# Approximate values from a learned model for real and hypothetical materials

[ML-r2SCAN+rVV10] BaSnBi2 (P4/mmm), (101) surface: electron work function = 3.6 eV
[ML-r2SCAN] film of crystalline TaWN2 on a-HfO2 (remark: a learned potential made the glass; this method failed a lab check): effective work function of the metal on the dielectric = 4.6 eV
[ML-r2SCAN] triclinic Mg1 O6 Tb2 Ti1 (P1): shear modulus = 79 GPa
[ML-HSE06] tetragonal Ag4 Hf1 S4 (I-42m): high-frequency dielectric constant = 5.6
[ML-r2SCAN] tetragonal As2 Ra1 Zn2 (I4/mmm), neutral Zn vacancy, Zn-rich conditions: energy of formation = 0.9 eV
[ML-r2SCAN] La2Mg3Zn (R-3m): shear modulus = 23 GPa
[ML-r2SCAN+rVV10] orthorhombic Ge1 O2 Sr1 (Pmmn): m_h* = 1.0 m_e
[ML-r2SCAN] orthorhombic Mg2 Pt1 Sc1 (Cmcm): bulk modulus = 78 GPa
[ML-RPBE] tetragonal Al2 Se1 Si1 (110) (I-42d): DFT (RPBE) adsorption energy for H* = 0.0 eV
[ML-r2SCAN] monoclinic Fe1 Hg2 O6 Ta1 (C2/m): effective mass of electrons = 0.5 m_e
[ML-r2SCAN] monoclinic Ce2 Mg5 N9 (C2/m): formation energy = -0.9 eV per atom
[ML-r2SCAN] orthorhombic In1 La1 O3 (Pna21), interchange of one La atom and one In atom, charge: 0: formation energy of a pair of neighbouring anti-site defects = 1.2 eV
[ML-r2SCAN+rVV10 with HSE06 band edges] K(110) on a BeAl2O4(101) substrate: n-type Schottky barrier height = 3.4 eV
[an ML model of a dielectric-dependent hybrid+SOC] interface of BiScO3 with La0.5Y0.5Al0.75Sc0.25O3 on a (001) PrScO3 substrate (remark: this method failed a lab check): conduction band offset E_c(La0.5Y0.5Al0.75Sc0.25O3) − E_c(BiScO3) = 2.1 eV
[ML-r2SCAN+rVV10] Ba2BeAsN (P21/m): bulk modulus = 45 GPa
[ML-HSE06] orthorhombic Ag1 As1 F7 (Pnma): predicted VBM–CBM gap = 2.9 eV
[ML-r2SCAN with HSE06's shift] amorphous Ag64W36 (remark: a learned potential made the glass; this method failed a lab check): predicted Tauc band gap = 2.3 eV
[ML-r2SCAN with hybrid band edges] a-Ti0.9Zr0.1O1.71N0.19 on 1L WS2 (remark: a learned potential made the glass; this method failed a lab check): conduction-band offset ΔE_c (barrier for electrons) = 0.0 eV
[ML-r2SCAN] orthorhombic Bi2 S2 Se1 (Cmc21) (remark: without LO-TO splitting): top zone-centre optical mode = 271 1/cm
[ML-r2SCAN+rVV10] monolayer BiOCl on Ni(110): W_ad (unrelaxed) = 0.8 J m-2
[ML-r2SCAN] monoclinic Cr1 Mn3 (Cm): predicted VBM–CBM gap = 0.0 eV
[ML-r2SCAN] orthorhombic Au8 In1 Mg2 (Immm): plasma frequency = 6.3 eV
[an ML model of a dielectric-dependent hybrid+SOC] KTa0.75Nb0.25O3/Y0.5Bi0.5Ga0.75Lu0.25O3 on Ba0.5Pb0.5TiO3(001) (remark: this method failed a lab check): conduction band offset E_c(Y0.5Bi0.5Ga0.75Lu0.25O3) − E_c(KTa0.75Nb0.25O3) = 1.7 eV
[ML-r2SCAN] film of crystalline V3TaN4 on a-HfO2 (remark: a learned potential made the glass; this method failed a lab check): effective work function of the metal on the dielectric = 3.8 eV
[ML-HSE06] YAuZn3 (P21/m): predicted VBM–CBM gap = 0.0 eV
[ML-r2SCAN with hybrid band edges] a-Ta0.8Si0.2O2.06N0.23 on GaN (remark: a learned potential made the glass; this method failed a lab check): conduction-band offset ΔE_c (barrier for electrons) = 1.2 eV
[ML-r2SCAN+rVV10] film of TiO2(101) (I41/amd) on TiSi2(021) (Cmcm) (remark: this method failed a lab check): work of separation W_sep = 1.1 J m-2
[ML-r2SCAN] Zr in Ag at 400 K: ΔG_seg (bulk → GB) = -0.2 eV
[ML-r2SCAN+rVV10 with HSE06 band edges] rhombohedral NaLuS2(10-14)/trirutile-type MgTa2O6(101) heterojunction: valence band offset E_v(NaLuS2) − E_v(MgTa2O6) = 2.0 eV
[ML-r2SCAN] monoclinic Au2 Ba2 Cd1 (311) (C2/c): surface energy = 0.5 J m-2
[ML-r2SCAN] Ta2Ni/ZnTe(110) Schottky contact: interfacial energy per unit area (γ_int) = 1.2 J m-2
[ML-r2SCAN+rVV10] monolayer BiOCl on NiSi2(110): W_ad (unrelaxed) = 0.3 J m-2